Formula  Space group  Case  Theory  Result
ZrCuP2  P4/nmm  -  ML-DFT (r2SCAN)  CIE 1976 lightness 77.6
Al2MoO4(SeO3)2  Pnma  -  ML-DFT (r2SCAN)  universal anisotropy factor AU 0.95
Ag2HgNSe2S2  Pmn21  -  ML-hybrid DFT (HSE06)  estimated Eg (with SOC) 0.70 eV
Cu(001) on BaO(110)  -  -  ML-r2SCAN+rVV10  separation between the metal and substrate slabs 2.25 Å
Tl3Y2Ga3O12  Ia-3d  -  ML-DFT (r2SCAN)  amorphous limit of the lattice thermal conductivity 1.09 W/mK
Ca5Cu2Ge2Pt2Au5  Pbam  -  ML-DFT (r2SCAN)  imaginary part of the interband dielectric function at 1 eV 29.8
La5Co2O12  C2  absolute temperature 300 K  ML-r2SCAN+U  lattice thermal conductivity (kL) 4.0 W/mK
V2SiSe5  P-1  -  ML-r2SCAN+rVV10  spin polarisation of the current 95 %